Surrogate-model predictions for real and hypothetical materials (not first-principles results)

With ML-HSE06 hybrid DFT, we obtain for Tl3AsS3 (space group P213) a predicted band gap of 2.02 eV. With ML-r2SCAN meta-GGA, we obtain for largely disordered IrTi on amorphous HfO2 with 7 O/nm² between them (remark: a learned potential made the glass; this method failed a lab check) a gate electrode EWF of 4.42 eV. With ML-HSE06 hybrid DFT, we obtain for ZrSe4 (space group I41/a, #88) a predicted band gap of 0.89 eV. With ML-r2SCAN+rVV10, we obtain for Ga2AlSb3 (space group I-4m2) an average electron effective mass of 0.098 m₀. Calculations on the tetragonal ZnGeAs2 (100)/cubic CaTe (100) interface with ML-r2SCAN+rVV10 (remark: this method failed a lab check) yield an interface separation energy of 0.50 J/m². Calculations on monolayer SnSe2 on Pt3Sn(111) with ML-r2SCAN+rVV10 yield an unrelaxed work of separation W_sep of 1.50 J/m². With ML-r2SCAN meta-GGA, we obtain for a neutral vacancy on the N sublattice in CaGaHfN3 (space group P3112, #151) (N-rich) a defect formation enthalpy ΔH_f of 3.20 eV. Calculations on the RuAl (110)–h-BN monolayer interface with ML-r2SCAN+rVV10 yield an unrelaxed work of separation W_sep of 0.40 J/m². With ML-r2SCAN meta-GGA, we obtain for Rb2Te3 (space group Cmc21, #36) an average electron effective mass of 0.34 m₀. Calculations on ordered Cd0.5Zn0.5S (space group P3m1, #156) with ML-r2SCAN+rVV10 yield an E_form of -0.85 eV per atom. Calculations on a (210)-oriented surface of FePtB2 (space group P21/m, #11) with ML-r2SCAN meta-GGA yield a work function Φ of 5.13 eV. With ML-r2SCAN meta-GGA, we obtain for In3Fe2 (space group P4/mmm, #123) a Drude plasma frequency of 4.06 eV. With ML-HSE06 with spin–orbit coupling, we obtain for the Ga0.3125Al0.6875N/Al0.875In0.125N heterojunction on a (0001) GaN substrate (remark: this method failed a lab check) a valence band offset (Al0.6875Ga0.3125N relative to In0.125Al0.875N) of 0.04 eV. With ML-r2SCAN+rVV10 with HSE06 band edges, we obtain for the orthorhombic V2B3 (010)/zircon-type ThSiO4 (110) interface (remark: this method failed a lab check) a Schottky barrier Φ_n of 1.96 eV. With ML-r2SCAN+rVV10, we obtain for amorphous 78B2O3·22La2O3 (remark: a learned potential made the glass) a volumetric mass density of 3.45 g cm⁻³. Calculations on As (space group R-3m) with ML-r2SCAN+rVV10, quasi-harmonic to first order yield a r²SCAN orientation-averaged coefficient of linear thermal expansion at room temperature of 12.7 ppm/°C. With ML-r2SCAN+rVV10, we obtain for CeAgSb2 (space group P4/nmm) a predicted band gap of 0.00 eV. With ML-r2SCAN meta-GGA, we obtain for MoAuIr (space group P21/m) a rigidity modulus of 82 GPa. With ML-r2SCAN meta-GGA, we obtain for ZnSrF6 (space group P312) an E_form of -2.46 eV per atom. Calculations on a dilute Co solute in Pd (space group Fm-3m) with ML-r2SCAN meta-GGA yield a heat of solution with respect to the pure elemental solute of -0.13 eV. With ML-r2SCAN meta-GGA, we obtain for amorphous Ti64Li17P10Mg9 oxide (remark: a learned potential made the glass) a zero-frequency dielectric constant of 20.3. Calculations on a (001)-oriented surface of BaSc2Pt2 (space group P4mm, #99) with ML-r2SCAN meta-GGA yield a work function Φ of 2.10 eV. With an ML model of a dielectric-dependent hybrid with spin–orbit coupling, we obtain for the AgNb0.5Ta0.5O3/LaY0.25Al0.75O3 heterojunction on a (001) CaTiO3 substrate (remark: this method failed a lab check) a conduction band offset (LaAl0.75Y0.25O3 relative to AgTa0.5Nb0.5O3) of 2.88 eV. Calculations on a (0001)-oriented surface of Pd3Si2 (space group P-31c, #163) with ML-r2SCAN meta-GGA yield a work function Φ of 4.50 eV.